Estimates, from a fitted model

ML-estimated linear thermal expansion coefficient [10⁻⁶/K]:
Sc2Ge2O7 = 3.9
AlTeIrO6 = 5.1
In4Pb3O12 = 9.7
CsYb(WS4)2 = 16.0
Ni2Sb2O7 = 8.1
Be3Co2Te3Se2 = 10.9
Zr3B = 7.1
K2Fe2Co3Si3O13 = 9.4
Zn0.63Co0.37O (Fm-3m) = 12.9
HfCl2 = 15.9
AgHMoO4 (P-1) = 17.2
Sr2Co5Ge2 (R-3m) = 14.4
Al3Ir = 10.1
LiN = 29.0
Na0.98Fe0.43Co0.57O2 = 9.6
Ti2N2O = 7.2
Zr3GeC2 = 7.5
FeO8Tc2 = 18.9
Zr0.7TiGe0.3F6.5 = 6.0
Cr4N = 9.2
LaCr0.94Mg0.06O3 = 8.9
Ca2NiTeO6 = 11.2
Ho0.94Ca0.06 = 12.3
NbVO5 = 4.0
TiNi2P (Fm-3m) = 12.1
BeAl1.8In0.2O4 = 7.2
InFeSb = 16.6
Sc3Ni0.55Ge0.45C2 = 9.5
V14IrRh3 = 8.0
LiEuO2 = 12.9